Estimates, from a fitted model

Columns: ML-estimated band gap [eV]; ML-estimated bulk modulus [GPa]; ML-estimated Debye temperature [K]; ML-estimated melting point [K]
Be0.94Sr0.06Te | 2.78 61 307 1704
In3Ga4As6Cl3O18 | 3.80 41 281 1074
As0.3P0.7 | 0.18 29 272 925
HoZnO3 (space group Pnma) | 4.11 160 416 1875
Zn0.5Mn0.5Ga2Se4 | 2.45 47 240 1268
Cs6TeBr4 | 4.05 14 126 941
La4SrCr0.2Ti3.8O15 | 3.60 160 492 1978
RbSn0.2Ge0.8I3 | 1.59 13 124 671
Nb2V2PbO11 | 1.99 71 360 1441
BaTiP2O8 | 3.44 59 452 1512
Na2Te2O7 | 3.43 73 401 1108
monoclinic Cs3InF6 (space group C2/c, monoclinic) | 7.30 27 179 1104
BaNa2Sb2 | 0.55 26 208 1175
Y4Pt(ScSe5)2 | 0.87 68 251 1648
DyMn0.8Fe0.2O3 (space group Pnma) | 1.37 170 440 1934
GaAgGe2S2O4 | 3.21 51 303 1139
Bi0.96S0.96Se0.04 | 0.62 42 170 958
CsPSe3Hg | 2.14 15 122 756
H0.8Sb1.2 | 1.05 19 178 465
CdTeP0.0005Sb0.0095 | 1.48 41 158 1281
H6C6AlI2 | 3.26 9 189 537
RbSiBSe4 | 2.91 19 182 911
Mn0.9Rh0.1Te2 | 0.65 35 204 1125
Na7Ga3Te8 | 1.99 20 162 878